Machine-learning estimates, not calculations

At the surrogate r2SCAN+rVV10 level, the YPd3(100) [Pm-3m]/CdGeAs2(100) [I-42d] interface (remark: this method failed a lab check: work of separation) shows an interface separation energy of 2.43 J m⁻².
According to surrogate r2SCAN+rVV10, the NbC(100) [Fm-3m]/ZrSiSe(001) [P4/nmm] interface has an interface separation energy of 0.7 J m⁻².
According to surrogate r2SCAN+rVV10, the Zr5Te4(100) [I4/m]/ScAlN2(010) [Pmc21] [wurtzite (10-10)] interface (remark: this method failed a lab check: work of separation) has an interface separation energy of 0.71 J m⁻².
According to surrogate r2SCAN+rVV10, the Cs2TeCl6(110) [Fm-3m]/CdS(110) [F-43m] interface has an interface separation energy of 0.17 J m⁻².
At the surrogate r2SCAN+rVV10 level, the LaBO3(100) [Pnma]/ZnO(10-10) [P63mc] interface shows an interface separation energy of 1.08 J m⁻².
According to surrogate r2SCAN+rVV10, the PtAl(110) [P213]/BN(110) [F-43m] interface (remark: this method failed a lab check: work of separation) has an interface separation energy of 1.56 J m⁻².
At the surrogate r2SCAN+rVV10 level, P63mc ZnO(11-20) on P4/nmm CaHBr(001) shows an interface separation energy of 0.62 J m⁻².
According to surrogate r2SCAN+rVV10, Pm-3m Ni3Ge(111) on P4/nmm SrHBr(001) (remark: this method failed a lab check: work of separation) has an interface separation energy of 0.45 J m⁻².